1. orthorhombic titanium rhodium sulfide (Ti3RhS) (space group Cmcm): ML-DFT (r2SCAN) vt 3.36 km s⁻¹